# Values estimated by a neural network for possibly hypothetical materials (not simulated directly)

Neutral V_{Tl} in TlInF4 (C2/c) (Tl-rich) was studied in ML-r²SCAN, where its change of net moment equals 0.96 μB.

Neutral V_{Ca} in CaMgF4 (I4/mcm) (Ca-rich) was studied in ML-r²SCAN, where its change of net moment equals 1.58 μB.

Within ML-r²SCAN, neutral V_{C} in Ta15C13 (C2/m) (C-rich) is found to have a change of net moment of 0.01 μB.

Neutral V_{Sb} in Y3TiSb5 (P6_3/mcm) (Sb-rich) was studied in ML-r2SCAN+rVV10, where its change of net moment equals 0.00 μB.

Neutral V_{Rh} in Rh7Co (I4/mmm) (Rh-rich) was studied in ML-r²SCAN, where its change of net moment equals 0.08 μB.

Neutral V_{Pd} in palladium difluoride (P4_2/mnm) (Pd-rich) was studied in ML-r²SCAN, where its change of net moment equals 1.93 μB.

Within ML-r²SCAN, neutral V_{S} in Cr3Ga2S2 (R-3m) (S-rich) is found to have a change of net moment of 0.60 μB.

Within ML-r²SCAN, neutral V_{Ta} in Ta3S (I-42m) (Ta-rich) is found to have a change of net moment of 0.00 μB.

Within ML-r²SCAN, neutral V_{Zn} in Y3Pt2Zn2Ge4 (Immm) (Zn-rich) is found to have a change of net moment of 0.00 μB.

Within ML-r2SCAN+U, neutral V_{Mn} in SrMnF4 (Cmc2_1) (Mn-rich) is found to have a change of net moment of 3.15 μB.

Neutral V_{W} in WRuB (Pmma) (W-rich) was studied in ML-r²SCAN, where its change of net moment equals 0.00 μB.

Within ML-r2SCAN+rVV10, neutral V_{Te} in Sr2Ac2O2Te3 (C2/m) (Te-rich) is found to have a change of net moment of 0.00 μB.

Neutral V_{N} in HfZr10N13 (R-3m) (N-rich) was studied in ML-r²SCAN, where its change of net moment equals 0.01 μB.

Neutral V_{Se} in Li3SSe4 (I-42m) (Se-rich) was studied in ML-r²SCAN, where its change of net moment equals -0.01 μB.

Neutral V_{Sc} in CsSc3O5 (Cmcm) (Sc-rich) was studied in ML-r²SCAN, where its change of net moment equals 1.01 μB.

Neutral V_{Zn} in NaZn6Sb6S9F13 (I-43m) (Zn-rich) was studied in ML-r²SCAN, where its change of net moment equals 0.01 μB.

Within ML-r²SCAN, neutral V_{Ni} in nickel monosilicide (P6/mmm) (Ni-rich) is found to have a change of net moment of -0.01 μB.

Neutral V_{Pd} in EuPdB (P6_3/mmc) (Pd-rich) was studied in ML-r²SCAN, where its change of net moment equals 0.49 μB.

A neutral Ru vacancy in Sr2RuAu (P4/mmm) (Ru-rich) was studied in ML-r²SCAN, where its change of net moment equals 0.04 μB.

A neutral Se vacancy in Ag3PSeO3 (R3c) (Se-rich) was studied in ML-r²SCAN, where its change of net moment equals -0.01 μB.

Within ML-r²SCAN, neutral V_{Po} in Al3GaPoC2Se (Pna2_1) (Po-rich) is found to have a change of net moment of 0.00 μB.

Within ML-r²SCAN, neutral V_{Pd} in LaPd2Al (P6_3/mmc) (Pd-rich) is found to have a change of net moment of 0.00 μB.

Within ML-r²SCAN, a neutral Hf vacancy in HfGeO3 (R-3) (Hf-rich) is found to have a change of net moment of 0.50 μB.